Rough figures, taken from calculations and perturbed at random.

Within the approximate r2SCAN+rVV10 with HSE06 band edges approximation, the conduction offset (film less substrate) for R-3m Sb2Te3(0001) on P63/mmc BN(0001) takes the value about -3.06 eV.
Within approximate HSE06, the binding energy (positive if they attract) (Ti_Hf(-2) + Y_Hf(-1) → Ti_Hf–Y_Hf(-3)) for the Ti-Y pair (Ti$_\text{Hf}$–Y$_\text{Hf}$) in monoclinic hafnia comes to -0.04 eV.
Modelling diffusion of the Zn$_\text{Al}$-v$_\text{Al}$ complex in aluminum (Fm-3m, no. 225, fcc) with approximate r2SCAN, one finds that the migration barrier (in all three dimensions) is 0.61 eV.
The segregation energy (from the interior of Al0.5Ga0.5As) that approximate r2SCAN assigns to the Si-for-Al or Si-for-Ga substitution at the heterointerface of Al$_{0.5}$Ga$_{0.5}$As on (001)-oriented GaAs (0.78×10¹⁴ cm⁻²) is about 0.0 eV.
